formula & space group & functional & result \\
\hline
Zr6Pd16In7 & Fm-3m & ML-DFT (r2SCAN) & plasma frequency ωp 2.42 eV \\
Cu5Ta5Tc2 & #12 & ML-DFT (r2SCAN) & plasma frequency ωp 3.22 eV \\
La3In6Ga15Ag13Mo & #38 & ML-DFT (r2SCAN) & plasma frequency ωp 3.16 eV \\
YHfFeCo2As3 & #194 & ML-DFT (r2SCAN) & plasma frequency ωp 1.97 eV \\
Tm3V4Ga8Pd2O3 & #63 & ML-DFT (r2SCAN) & plasma frequency ωp 1.75 eV \\
Ba4Mg3Zn8AgIr4 & #6 & ML-DFT (r2SCAN) & plasma frequency ωp 2.86 eV \\
Rh2AuIn & #123 & ML-DFT (r2SCAN) & plasma frequency ωp 5.10 eV \\
Mg14CoNi & Amm2 & ML-DFT (r2SCAN) & plasma frequency ωp 4.35 eV \\
Sm2NiBi2 & #194 & ML-DFT (r2SCAN) & r2SCAN plasma frequency 1.69 eV \\
Sc8TlIn3Ni2Pd6 & #127 & ML-DFT (r2SCAN) & plasma frequency ωp 3.22 eV \\
YCo3Zn2 & #164 & ML-DFT (r2SCAN) & plasma frequency ωp 3.32 eV \\
Ti7Fe14Mo4O & #166 & ML-DFT (r2SCAN) & plasma frequency ωp 2.08 eV \\
ZrTa2Ga & #63 & ML-DFT (r2SCAN) & plasma frequency ωp 4.17 eV \\
Y2Hf2FeP & #124 & ML-DFT (r2SCAN) & plasma frequency ωp 2.53 eV \\
Ba7Ti9Bi3 & #62 & ML-DFT (r2SCAN) & plasma frequency ωp 1.00 eV \\
Ti3Ru2C6 & #65 & ML-DFT (r2SCAN) & plasma frequency ωp 3.44 eV \\
V5Cr4Ni & #123 & ML-DFT (r2SCAN) & plasma frequency ωp 4.03 eV \\
Ba3PdIn3Er2 & #174 & ML-DFT (r2SCAN) & plasma frequency ωp 2.12 eV \\
SmAuGa3 & #107 & ML-DFT (r2SCAN) & plasma frequency ωp 4.58 eV \\
Y3Ni2Si7 & #107 & ML-DFT (r2SCAN) & plasma frequency ωp 3.90 eV \\
V8Sb16Pd13 & P42/mmc & ML-DFT (r2SCAN) & plasma frequency ωp 1.92 eV \\
Pd4SnAs3 & #44 & ML-DFT (r2SCAN) & plasma frequency ωp 4.21 eV \\
Y6Ge3Sb2Te10Pt3 & #69 & ML-r2SCAN+rVV10 & plasma frequency ωp 2.63 eV \\
La3AlGe & #12 & ML-DFT (r2SCAN) & plasma frequency ωp 1.72 eV \\
Na3Sc5S8 & R-3m & ML-DFT (r2SCAN) & plasma frequency ωp 3.17 eV \\
Au8NiSn2 & #12 & ML-DFT (r2SCAN) & plasma frequency ωp 5.16 eV \\
Pd5TlP & P4/mmm & ML-DFT (r2SCAN) & plasma frequency ωp 3.38 eV \\
La3Cu2Al2 & Imm2 & ML-DFT (r2SCAN) & plasma frequency ωp 2.73 eV \\
ScFe9Si4 & I4/mcm & ML-DFT (r2SCAN) & plasma frequency ωp 2.53 eV \\
Ru3Rh13 & #38 & ML-DFT (r2SCAN) & plasma frequency ωp 6.82 eV \\
VRh4Pt4 & #139 & ML-DFT (r2SCAN) & plasma frequency ωp 5.39 eV \\
Sr2C13O2 & #150 & ML-DFT (r2SCAN) & plasma frequency ωp 3.86 eV \\